Estimates, from a fitted model

Columns: ML-estimated relative permittivity; ML-estimated Young's modulus [GPa]
GdTl5Cu2N12O24, 8.6 31
Hf2SiO6, 13.9 270
cesium tantalum oxide (CsTaO3), 127 100
LaYP2O8, 10.1 140
Tl0.9Rb0.1Cl, 27.2 19
lanthanum ytterbium fluoride (LaYbF6), 11.7 110
C3Ti2(PbO3)5 (#160), 80 65
sodium zinc fluoride (Na3Zn2F7), 8.4 64
Nd2FeS4, 20.6 90
Pnma Mg0.88LiZn0.12PO4, 7.2 140
Zn2PBrO4, 7.3 70
Pb2SO4, 30.4 39
gadolinium vanadium nickel oxide (Gd4V2Ni2O13), 17.6 170
TaClO2, 29.8 100
terbium nickel fluoride (TbNiF5), 7.6 110
rubidium nickel palladium oxide (Rb2Ni0.92Pd0.08O2), 7.1 32